{"compound": "monoclinic CaSi₂Zn₃", "space_group": "C2/m", "method": "ML-r2SCAN", "room-temperature resistivity [μΩ-cm]": 39.9}
{"compound": "In0.125Al0.3125Ga0.5625Sb/GaAs0.0625Sb0.9375 on GaSb(001)", "method": "ML-HSE06 + SOC", "remark": "this method failed a lab check", "conduction band discontinuity ΔEc (positive if higher in GaAs₀.₀₆₂₅Sb₀.₉₃₇₅) [eV]": -0.35}
{"compound": "tetragonal Ag₂BeGeSe₁₁Sn₄", "space_group": "P4̄", "system": "Al substituting for Ge (Al_Ge)", "method": "ML-r²SCAN with HSE06 band edges", "remark": "further charges may be stable", "ε(-/0) − Ev [eV]": 0.11}
{"compound": "orthorhombic AlGaP", "space_group": "Pnma", "method": "ML-r2SCAN", "plasma energy ħω_p [eV]": 4.24}
{"compound": "In₀.₃₇₅Al₀.₀₆₂₅Ga₀.₅₆₂₅As₀.₁₈₇₅P₀.₀₆₂₅Sb₀.₇₅–In₀.₇₅Al₀.₂₅As₀.₅P₀.₅ heterointerface on a (001) GaSb substrate", "method": "ML-HSE06 + SOC", "remark": "this method failed a lab check", "valence band discontinuity ΔEv (positive if higher in In₀.₃₇₅Al₀.₀₆₂₅Ga₀.₅₆₂₅As₀.₁₈₇₅P₀.₀₆₂₅Sb₀.₇₅) [eV]": 0.62}
{"compound": "GeTe(100) (Fm3̄m) with a NbP(001) (I4₁md) overlayer", "method": "ML-r²SCAN+rVV10", "remark": "this method failed a lab check", "interface separation energy [J m⁻²]": 2.86}
{"compound": "Be3Cd2Co4O9", "space_group": "Pca21", "method": "ML-r2SCAN", "electronic part of the relative permittivity (εel)": 4.75}
{"compound": "a-Se₅₈Si₂₁S₁₅As₆", "method": "ML-HSE06", "remark": "a learned potential made the glass", "estimated energy gap excluding band tails [eV]": 2.77}
{"compound": "Ti8C4O3", "space_group": "C2/m", "system": "(20-1) surface", "method": "ML-RPBE", "nitrogen adsorption energy calculated with the RPBE functional [eV]": -2.36}
{"compound": "Cl in Ag at 450 K", "method": "ML-r2SCAN", "GB segregation free energy [eV]": -0.53}
{"compound": "MnTi gate on a-Al₂O₃, with 2 interfacial O atoms per nm²", "method": "ML-r2SCAN", "remark": "a learned potential made the glass", "unrelaxed interfacial separation energy per unit area [J m⁻²]": 3.15}
{"compound": "hexagonal BaZn₄Zr", "space_group": "P6/mmm", "system": "(0001) surface plane", "method": "ML-r2SCAN", "work function [eV]": 1.77}
{"compound": "monoclinic N₂PSr₈", "space_group": "C2/m", "method": "ML-r²SCAN+rVV10", "estimated energy gap [eV]": 0.00}
{"compound": "Zr3Mn on amorphous HfSiO4", "method": "ML-r2SCAN", "remark": "a learned potential made the glass; this method failed a lab check", "effective gate work function φm,eff [eV]": 3.90}
{"compound": "triclinic La₆Rh₅Sn", "space_group": "P1", "method": "ML-r2SCAN", "plasma energy ħω_p [eV]": 2.02}
{"compound": "monoclinic S₄Sn₂Ti", "space_group": "P2₁/m", "system": "interstitial H (Hᵢ)", "method": "ML-DD-RSH-CAM", "remark": "further charges may be stable", "ε(0/+) − Ev [eV]": 0.98}
{"compound": "monoclinic Fr₅H₇Rb₂Sn", "space_group": "P2", "method": "ML-r²SCAN+rVV10", "estimated energy gap [eV]": 0.83}
{"compound": "a-In₅₃Si₂₇Ge₂₀", "method": "ML-r²SCAN+rVV10", "remark": "a learned potential made the glass", "density [g cm⁻³]": 5.87}
{"compound": "rhombohedral LuTe₂Tl", "space_group": "R3̄m", "system": "interstitial H (Hᵢ)", "method": "ML-r²SCAN+rVV10 with HSE06 band edges", "remark": "further charges may be stable", "ε(-/0) − Ev [eV]": 0.00}
{"compound": "orthorhombic AsAu₁₄Pd₃Zn₂", "space_group": "Pmn2₁", "method": "ML-r2SCAN", "bulk modulus B [GPa]": 144}
{"compound": "triclinic C₁₁Ta₉V₄", "space_group": "P1̄", "method": "ML-r2SCAN", "shear modulus [GPa]": 184}
{"compound": "Y2Th4GaSi8", "space_group": "Imm2", "system": "(010) surface", "method": "ML-r2SCAN", "surface formation energy [J m⁻²]": 1.05}
{"compound": "rhombohedral Cl₆K₃MgNa", "space_group": "R3̄c", "method": "ML-r²SCAN+rVV10", "effective mass of electrons [m₀]": 0.43}
{"compound": "hexagonal CCr₃Hf₅", "space_group": "P6₃/mcm", "system": "(112̄2) surface plane", "method": "ML-r2SCAN", "work function [eV]": 3.76}